Neural-network predictions.

[ML-r2SCAN] tetragonal SnBa3O5 in I4/mcm, tetragonal: CBM effective mass = 0.46 m0
[ML-r2SCAN+rVV10] trigonal Nb2LiKO4 in P-3m1, trigonal: CBM effective mass = 1.83 m0
[ML-r2SCAN+U] monoclinic Co3Ti2GeO9 in Pm, monoclinic: CBM effective mass = 3.5 m0
[ML-r2SCAN+rVV10] orthorhombic Sb2WAuO9 in P222, orthorhombic: CBM effective mass = 2.10 m0
[ML-r2SCAN+rVV10] hexagonal Al5Ca12Sb9Te6 in P-6m2, hexagonal: CBM effective mass = 0.46 m0
[ML-r2SCAN] ScCl3 in P-31m: CBM effective mass = 4.4 m0
[ML-r2SCAN] monoclinic indium orthoarsenate (InAsO4) in C2/c, monoclinic: CBM effective mass = 0.32 m0
[ML-r2SCAN] orthorhombic Nb2Ta4Sr3O12 in Pmmn, orthorhombic: CBM effective mass = 1.24 m0